Estimates from a network trained on simulations for possibly hypothetical materials

Compound, Symmetry, Theory, Result
Fe2 Sn1 Ta1, P4_2/m, ML-r²SCAN, mean linear thermal expansion at 300 K 9.4 ppm/K
Ge1 Li1 Mg1 Na1, F-43m, "ML-r2SCAN+rVV10, quasi-harmonic to first order", mean linear thermal expansion at 300 K by r2SCAN 29.4 10⁻⁶/K
As4 Si1 Tl2 Zn1, P-1, "ML-r2SCAN+rVV10, quasi-harmonic to first order", mean linear thermal expansion at 300 K by r2SCAN 7.5 10⁻⁶/K
C4H10ClNO3, P2_1, ML-r²SCAN, mean linear thermal expansion at 300 K 23.8 ppm/K
C1 Ga1 Sn2, P6_3/mmc, ML-r²SCAN, mean linear thermal expansion at 300 K 11.3 ppm/K
Cr1 Cu3 Ni12, P4/nmm, "ML-r2SCAN, quasi-harmonic to first order", mean linear thermal expansion at 300 K by r2SCAN 11.7 10⁻⁶/K
Ga1 Zr2, I4/mcm, ML-r²SCAN, mean linear thermal expansion at 300 K 8.6 ppm/K
Bi3 V1, I4/mmm, ML-r²SCAN, mean linear thermal expansion at 300 K 16.9 ppm/K
Ca2 La1 Nb1 O6, R3, "ML-r2SCAN, quasi-harmonic to first order", mean linear thermal expansion at 300 K by r2SCAN 8.3 10⁻⁶/K
Pt4Cu3Al, I4/mmm, "ML-r2SCAN, quasi-harmonic to first order", mean linear thermal expansion at 300 K by r2SCAN 10.8 10⁻⁶/K
C2 Hf1 Y2, R-3m, "ML-r2SCAN, quasi-harmonic to first order", mean linear thermal expansion at 300 K by r2SCAN 6.6 10⁻⁶/K
Bi6 C14 Cs2 Pb1, P1, ML-r²SCAN, mean linear thermal expansion at 300 K 12.1 ppm/K
Ge3 O15 Sn3 Ti2 Zn2, P-1, ML-r²SCAN, mean linear thermal expansion at 300 K 7.4 ppm/K
O2 Rb1 Y1, R-3m, "ML-r2SCAN, quasi-harmonic to first order", mean linear thermal expansion at 300 K by r2SCAN 12.6 10⁻⁶/K
As1 Mg2 N3, Cmc2_1, ML-r²SCAN, mean linear thermal expansion at 300 K 5.2 ppm/K
N3 Sn1 Ta4, Cmme, ML-r²SCAN, mean linear thermal expansion at 300 K 6.7 ppm/K
Cu2 Ge1 Hg1 O4, I-42m, ML-r²SCAN, mean linear thermal expansion at 300 K 9.4 ppm/K
Cr1 O6 Ti2, P4_2/mnm, ML-r²SCAN, mean linear thermal expansion at 300 K 7.5 ppm/K
Li1 O16 V7, P6_3/mmc, "ML-r2SCAN, quasi-harmonic to first order", mean linear thermal expansion at 300 K by r2SCAN 6.5 10⁻⁶/K
B2 K1 O6 Sb1, Cc, "ML-r2SCAN, quasi-harmonic to first order", mean linear thermal expansion at 300 K by r2SCAN 7.9 10⁻⁶/K
CsSi3P2, C2/m, ML-r²SCAN, mean linear thermal expansion at 300 K 10.6 ppm/K
Ga4 La3 Ni4, Immm, "ML-r2SCAN, quasi-harmonic to first order", mean linear thermal expansion at 300 K by r2SCAN 13.9 10⁻⁶/K
Br16 K2 Mg1 Rb6 Sr3, Fm-3m, "ML-r2SCAN, quasi-harmonic to first order", mean linear thermal expansion at 300 K by r2SCAN 29.0 10⁻⁶/K
Ba1 Hg1 O2, R-3m, "ML-r2SCAN, quasi-harmonic to first order", mean linear thermal expansion at 300 K by r2SCAN 8.2 10⁻⁶/K